Surrogate-model predictions

rhombohedral GeTe(11-20)/cubic RbH(110) interface / ML-predicted r2SCAN+rVV10 / ideal work of separation (W_sep) 0.76 J/m2
LiGaO2(100)/Al(001) interface / ML-predicted r2SCAN+rVV10 (remark: this method failed a lab check: a work of adhesion's change between two substrates) / separation work 2.02 J/m2
ThO2(110)/Co(0001) interface / ML-predicted r2SCAN+rVV10 (remark: this method failed a lab check: a work of adhesion's change between two substrates) / separation work 1.09 J/m2
Pm-3m VIr3(111) on R-3m Sr2NBr(0001) / ML-predicted r2SCAN+rVV10 (remark: this method failed a lab check: work of separation) / ideal work of separation (W_sep) 0.4 J/m2
tetragonal Ta2Ni(211)/face-centered cubic Pd(110) interface / ML-predicted r2SCAN+rVV10 / ideal work of separation (W_sep) 5.67 J/m2
P6/mmm SrAg5(0001) on Cmcm Ca3VN3(010) / ML-predicted r2SCAN+rVV10 (remark: this method failed a lab check: work of separation) / ideal work of separation (W_sep) 1 J/m2
P63/mmc PdTe(10-10) on I-42m Cu2ZnGeSe4(001) / ML-predicted r2SCAN+rVV10 (remark: this method failed a lab check: work of separation) / ideal work of separation (W_sep) 0.5 J/m2
rhombohedral PdCoO2(01-12)/cubic FeCo(110) interface / ML-predicted r2SCAN+rVV10 / ideal work of separation (W_sep) 3.03 J/m2
cubic LuRh2(111)/cubic ZrB12(111) interface / ML-predicted r2SCAN+rVV10 / ideal work of separation (W_sep) 5.89 J/m2
Zr-terminated SrZrO3(010)/Cr(110) interface / ML-predicted r2SCAN+rVV10 (remark: this method failed a lab check: a work of adhesion's change between two substrates) / separation work 1.74 J/m2
Ni(111) on Nb-ended NbB2(0001) (aluminium diboride structure) / ML-predicted r2SCAN+rVV10 (remark: this method has passed no lab check, and failed one on pairs that react) / separation work 5.31 J/m2
Im-3m Na(110) on Im-3m Ta(111) / ML-predicted r2SCAN+rVV10 / ideal work of separation (W_sep) 1.4 J/m2
hexagonal LaCu2(0001)/orthorhombic Pd2B(101) interface / ML-predicted r2SCAN+rVV10 / ideal work of separation (W_sep) 2.93 J/m2
tetragonal Mo5Si3(101)/monoclinic Te2O5(001) interface / ML-predicted r2SCAN+rVV10 (remark: this method failed a lab check: work of separation) / ideal work of separation (W_sep) 2.36 J/m2
SrSnO3(001)/Na(110) interface / ML-predicted r2SCAN+rVV10 (remark: this method failed a lab check: a work of adhesion's change between two substrates) / separation work 1.7 J/m2
cubic TiRu(110)/orthorhombic CoGe2(110) interface / ML-predicted r2SCAN+rVV10 / ideal work of separation (W_sep) 3.97 J/m2
P4/mmm NbRu(110) on Fm-3m VN(100) / ML-predicted r2SCAN+rVV10 / ideal work of separation (W_sep) 3.05 J/m2
N-terminated Ti3AlN(111)/Cu(001) interface / ML-predicted r2SCAN+rVV10 (remark: this method has passed no lab check, and failed one on pairs that react) / separation work 2.84 J/m2
rhombohedral ZnPtF6(01-12)/trirutile-type MgTa2O6(101) interface / ML-predicted r2SCAN+rVV10 / ideal work of separation (W_sep) 0.74 J/m2
cubic ScPt3(110)/cubic PbF2(110) interface / ML-predicted r2SCAN+rVV10 (remark: this method failed a lab check: work of separation) / ideal work of separation (W_sep) 1.74 J/m2
hexagonal TaSi2(0001)/3C-Ag(111) interface / ML-predicted r2SCAN+rVV10 / ideal work of separation (W_sep) 2.5 J/m2
cubic Fe(100)/tetragonal NbAs(001) interface / ML-predicted r2SCAN+rVV10 / ideal work of separation (W_sep) 4.2 J/m2
hexagonal Hf5Ge3(10-10)/orthorhombic perovskite NdGaO3(100) interface / ML-predicted r2SCAN+rVV10 (remark: this method failed a lab check: work of separation) / ideal work of separation (W_sep) 3.08 J/m2
Fddd TiSi2(010) on P63mc CdS(0001)B / ML-predicted r2SCAN+rVV10 (remark: this method failed a lab check: work of separation) / ideal work of separation (W_sep) 1.11 J/m2